Output of a DFT surrogate for possibly hypothetical materials (not first-principles results).

compound & symmetry & case & theory & workfunction [eV] \\
\hline
Ti4ZnAl2 & Cmcm & (130) surface & ML-r2SCAN & 4.16 \\